Within ML-r²SCAN+U, the (11-22) surface of HgMnIrO6 in P312 (from the bulk band edges) is found to have an ionization energy of 6.66 eV.

Within ML-r2SCAN, trigonal Zn2H3I (0001) in P-3m1 (from the bulk band edges) is found to have an ionization energy of 5.97 eV.

cubic Y3AgF10 (110) in Fm-3m (from the bulk band edges) was studied in ML-r2SCAN, where its ionization energy equals 6.31 eV.

The (110) surface of In2Ge2O7 in C2/m (from the bulk band edges) was studied in ML-HSE06, where its ionization energy equals 8.80 eV.

Within ML-HSE06, triclinic NiTa2F12 (100) in P-1 (from the bulk band edges) is found to have an ionization energy of 11.10 eV.

Within ML-r²SCAN+rVV10, monoclinic Ba2Cd2Sb3 (111) in C2/m (from the bulk band edges) is found to have an ionization energy of 3.18 eV.

The (010) surface of ScVO4 in P21/c (from the bulk band edges) was studied in ML-r2SCAN, where its ionization energy equals 8.38 eV.

The (001) surface of SrSi(PO4)2 in C2/m (from the bulk band edges) was studied in ML-r2SCAN, where its ionization energy equals 4.37 eV.

Within ML-r2SCAN, trigonal Al72PO72N23 (0001) in P3m1 (from the bulk band edges) is found to have an ionization energy of 6.49 eV.

orthorhombic K2Ga2O4 (201) in Pbam (from the bulk band edges) was studied in ML-r2SCAN, where its ionization energy equals 5.59 eV.

trigonal Sr3S2Se (10-10) in P-3m1 (from the bulk band edges) was studied in ML-HSE06, where its ionization energy equals 4.58 eV.

Within ML-HSE06, monoclinic Ca10ZnCdO12 (131) in C2/m (from the bulk band edges) is found to have an ionization energy of 5.07 eV.

triclinic HfSc2S6O14 (100) in P-1 (from the bulk band edges) was studied in ML-r2SCAN, where its ionization energy equals 6.61 eV.

tetragonal Y2Pb2GeO7 (001) in P-421m (from the bulk band edges) was studied in ML-r2SCAN, where its ionization energy equals 4.80 eV.

monoclinic Ag3In(PO4)2 (110) in C2/m (from the bulk band edges) was studied in ML-r2SCAN, where its ionization energy equals 6.49 eV.

Within ML-HSE06, monoclinic AgZn3(CO3)4 (100) in C2 (from the bulk band edges) is found to have an ionization energy of 7.90 eV.

The (102) surface of K2BeCl4 in I4/mmm (from the bulk band edges) was studied in ML-r²SCAN+rVV10, where its ionization energy equals 7.03 eV.

The (11-2) surface of Ba2SrZn2O5 in P21/c (from the bulk band edges) was studied in ML-r2SCAN, where its ionization energy equals 4.21 eV.

Within ML-r²SCAN+rVV10, tetragonal NaLiMgCdP2 (102) in I-42d (from the bulk band edges) is found to have an ionization energy of 4.02 eV.

Within ML-HSE06, the (20-1) face of monoclinic ZnMoO4 (zinc molybdenum oxide) in C2/m (from the bulk band edges) is found to have an ionization energy of 8.22 eV.

Within ML-HSE06, the (010) face of orthorhombic InAsO4 (indium orthoarsenate) in Cmcm (from the bulk band edges) is found to have an ionization energy of 9.94 eV.

Within ML-r²SCAN+rVV10, rhombohedral Ca4MgS5 (01-18) in R-3m (from the bulk band edges) is found to have an ionization energy of 5.10 eV.

Within ML-HSE06, the (110) surface of C10H10O3 in P-1 (from the bulk band edges) is found to have an ionization energy of 6.06 eV.

Within ML-r2SCAN, orthorhombic GaAl2N3 (010) in Pnnm (from the bulk band edges) is found to have an ionization energy of 6.18 eV.

Within ML-r2SCAN, the (10-10) face of hexagonal WSeS (tungsten sulfide selenide) in P63mc (from the bulk band edges) is found to have an ionization energy of 5.05 eV.

The (012) face of triclinic BaC2O4 (barium ethanedioate) in P-1 (from the bulk band edges) was studied in ML-r2SCAN, where its ionization energy equals 6.59 eV.

monoclinic SrCrF5 (10-1) in P21/c (from the bulk band edges) was studied in ML-r²SCAN+U, where its ionization energy equals 7.05 eV.

Within ML-HSE06, monoclinic CsCu3TiSe4 (101) in P2 (from the bulk band edges) is found to have an ionization energy of 4.88 eV.

Within ML-r²SCAN+U, monoclinic Ni3Se4O10Br2 (11-1) in C2/m (from the bulk band edges) is found to have an ionization energy of 6.61 eV.

The (01-18) surface of NaGdTe2 in R-3m (from the bulk band edges) was studied in ML-r²SCAN+rVV10, where its ionization energy equals 5.01 eV.

trigonal Na14Mg2O9 (2-1-11) in P-3 (from the bulk band edges) was studied in ML-r²SCAN+U, where its ionization energy equals 3.30 eV.

Within ML-HSE06, rhombohedral RaHfAl2B2PtO11 (01-15) in R-3m (from the bulk band edges) is found to have an ionization energy of 7.62 eV.